Estimated by a model fitted to DFT

Formula; Theory; Remark; Work of separation W_sep [J m⁻²]
I4/mmm TiAl3(101) on a P-6m2 NbN(10-11) substrate; ML-r²SCAN+rVV10; -; 3.24
P-43m Cu3TaS4(110) on a Pnma YScO3(100) substrate; ML-r²SCAN+rVV10; -; 1.11
Fd-3m C(110) on a R-3m BaTiF6(10-10) substrate; ML-r²SCAN+rVV10; -; 0.29
Ccce AuSn4(010) on a Cmcm VB(010) substrate; ML-r²SCAN+rVV10; -; 3.2
P21/m ZrTe3(001) on an I4mm Pb2ZrTiO6(100) [perovskite (110)] substrate; ML-r²SCAN+rVV10; this method failed a lab check: work of separation; 0.44
Cmcm CaPtO3(010) on an Ibam Ba2ZnAs2(110) substrate; ML-r²SCAN+rVV10; -; 1.98
Pm-3m LaB6(111) on P63/mmc Hf2S(0001); ML-r²SCAN+rVV10; -; 3.25
Fm-3m LuS(100) on an Im-3m Ta(100) substrate; ML-r²SCAN+rVV10; -; 2.11
P-421c Pd4Se(001) on an I-43d Sc4C3(110) substrate; ML-r²SCAN+rVV10; this method failed a lab check: work of separation; 3.69
P-3m1 SrZn2As2(0001) on R-3 BiI3(01-12); ML-r²SCAN+rVV10; -; 0.41
P4/mmm Sr2Nb5O9(001) on an Im-3m Ta(110) substrate; ML-r²SCAN+rVV10; -; 2.41
Pm-3m LaAlO3(110) on a R-3m SnSb2Te4(0001) substrate; ML-r²SCAN+rVV10; -; 0.36
P21/m HfTe3(001) on an I-4 ZnIn2Se4(100) substrate; ML-r²SCAN+rVV10; this method failed a lab check: work of separation; 0.22
Fm-3m NaBr(110) on a Fd-3m ZnAl2S4(110) substrate; ML-r²SCAN+rVV10; -; 0.33
Pm-3m VIr3(111) on a P-3m1 PtTe2(0001) substrate; ML-r²SCAN+rVV10; -; 1.95
Fddd RuAl2(111) on a P3121 Te(10-10) substrate; ML-r²SCAN+rVV10; -; 1.68
C2/c SnNb2O6(001) on a P41212 SiO2(101) substrate; ML-r²SCAN+rVV10; -; 2.32
R-3m Al4C3(0001) on Fm-3m CaF2(111); ML-r²SCAN+rVV10; -; 0.42
F-43m GaSb(111)A on a P-3m1 Ag2BaS2(0001) substrate; ML-r²SCAN+rVV10; -; 0.74
I4/mcm Cr5B3(001) on a Pm-3m Cu3Au(100) substrate; ML-r²SCAN+rVV10; -; 4.64
R-3c NaNO3(0001) on a P63/mmc WSe2(0001) substrate; ML-r²SCAN+rVV10; -; 0.2
Pm-3m NbO(110) on an Im-3m Cs(100) substrate; ML-r²SCAN+rVV10; -; 0.72
Pm-3m VIr3(111) on a Fd-3m LaMg2(111) substrate; ML-r²SCAN+rVV10; -; 3.46
P63/mmc NiSb(10-10) on a Pnma IrSi(011) substrate; ML-r²SCAN+rVV10; -; 1.68
P6/mmm ThNi2(0001) on a Fm-3m Co2MnSn(111) substrate; ML-r²SCAN+rVV10; -; 4.85
Fm-3m Ni(110) on R-3m KPrS2(10-14); ML-r²SCAN+rVV10; this method failed a lab check: work of separation; 1.45
C2/c YNbO4(010) on I4/mmm La2O2Te(101); ML-r²SCAN+rVV10; -; 0.61
F-43m YNiBi(110) on a P4/nmm BaHCl(001) substrate; ML-r²SCAN+rVV10; -; 0.47
R-3c RhF3(01-12) on Fm-3m Li3Sb(111); ML-r²SCAN+rVV10; -; 2.18
interface between Tl(0001) and TiO2-ended SrTiO3(001) (cubic perovskite type); ML-r²SCAN+rVV10; this method failed a lab check: a work of adhesion's change between two substrates; 0.65
Fd-3m CoCr2O4(100) on a C2/c Ba2ZnO3(001) substrate; ML-r²SCAN+rVV10; -; 2.2
P6/mmm LaCu2(10-11) on a P63/mmc AuSn(10-10) substrate; ML-r²SCAN+rVV10; -; 2.21